Machine-learning estimates, not calculations

compound & theory & remark & result \\
\hline
In(101) on LiCl(110) (rock salt structure) & ML-estimated r2SCAN+rVV10 & this method failed a lab check: a work of adhesion's change between two substrates & work of separation (WoS) 0.31 J m-2 \\
R-3m Y2C(0001) on P63/mmc La(0001) & ML-estimated r2SCAN+rVV10 & - & work of interfacial separation 1.78 J m-2 \\
Ru(0001) on top of InN(0001)A & ML-estimated r2SCAN+rVV10 & this method failed a lab check: work of separation & work of interfacial separation 3.47 J m-2 \\
YScO$_3$(110) on top of PtF$_4$(100) & ML-estimated r2SCAN+rVV10 & - & work of interfacial separation 2.74 J m-2 \\
VNi$_3$(001) on top of TaN(10$\bar{1}$0) [P$\bar{6}$m2] & ML-estimated r2SCAN+rVV10 & - & work of interfacial separation 3.78 J m-2 \\
TiTe$_2$(0001) on top of RbCaF$_3$(100) & ML-estimated r2SCAN+rVV10 & this method failed a lab check: work of separation & work of interfacial separation 0.22 J m-2 \\
RbAu(110) on top of K$_3$AuO(110) & ML-estimated r2SCAN+rVV10 & - & work of interfacial separation 0.42 J m-2 \\
Ce(001) on a MoN(10$\bar{1}$0) (δ-MoN type) substrate & ML-estimated r2SCAN+rVV10 & this method has passed no lab check, and failed one on pairs that react & work of separation (WoS) 3.17 J m-2 \\
Fd-3m ZrMo2(100) on P63/mmc Ti2AlC(0001) & ML-estimated r2SCAN+rVV10 & - & work of interfacial separation 4.15 J m-2 \\
Sc$_5$Si$_3$(0001) on top of BaMg$_2$As$_2$(0001) & ML-estimated r2SCAN+rVV10 & this method failed a lab check: work of separation & work of interfacial separation 2.3 J m-2 \\
Y$_2$O$_3$(110) on top of polar orthorhombic ZrO$_2$(110) & ML-estimated r2SCAN+rVV10 & - & work of interfacial separation 3.18 J m-2 \\
Ga(100) on top of FeNi$_3$(110) & ML-estimated r2SCAN+rVV10 & - & work of interfacial separation 3.62 J m-2 \\
HfS$_2$(0001) on top of MgSe$_2$(110) & ML-estimated r2SCAN+rVV10 & - & work of interfacial separation 0.24 J m-2 \\
VRh$_3$(100) on top of CoSi$_2$(111) & ML-estimated r2SCAN+rVV10 & - & work of interfacial separation 4.43 J m-2 \\
P63/mmc MgMoN2(0001) on Fm-3m MgO(100) & ML-estimated r2SCAN+rVV10 & - & work of interfacial separation 1.06 J m-2 \\
Pm-3m MgPd(110) on P-6m2 WN(10-10) & ML-estimated r2SCAN+rVV10 & - & work of interfacial separation 1.7 J m-2 \\
Ag(111) on top of Ta$_5$Si$_3$(101) & ML-estimated r2SCAN+rVV10 & - & work of interfacial separation 2.59 J m-2 \\
La$_2$Sn$_2$O$_7$(100) on top of Cu$_2$HgGeS$_4$(001) & ML-estimated r2SCAN+rVV10 & - & work of interfacial separation 1.53 J m-2 \\
Sr(111) on a SiO$_2$(110) (rutile structure) substrate & ML-estimated r2SCAN+rVV10 & this method failed a lab check: a work of adhesion's change between two substrates & work of separation (WoS) 1.22 J m-2 \\
Zr(0001) on an YVO$_4$(100) (zircon type) substrate & ML-estimated r2SCAN+rVV10 & this method failed a lab check: a work of adhesion's change between two substrates & work of separation (WoS) 2.32 J m-2 \\
Ni(001) on a La$_2$SiO$_5$($\bar{1}$01) (X1 oxyorthosilicate type) substrate & ML-estimated r2SCAN+rVV10 & this method failed a lab check: a work of adhesion's change between two substrates & work of separation (WoS) 1.46 J m-2 \\
P63/mmc Ti2GaN(10-10) on Fm-3m LaN(100) & ML-estimated r2SCAN+rVV10 & this method failed a lab check: work of separation & work of interfacial separation 1.1 J m-2 \\
Er$_2$O$_2$Se(01$\bar{1}$1) on top of SrO(100) & ML-estimated r2SCAN+rVV10 & - & work of interfacial separation 0.78 J m-2 \\
P6/mmm YB2(10-11) on Fm-3m Rb2SnCl6(110) & ML-estimated r2SCAN+rVV10 & this method failed a lab check: work of separation & work of interfacial separation 1.55 J m-2 \\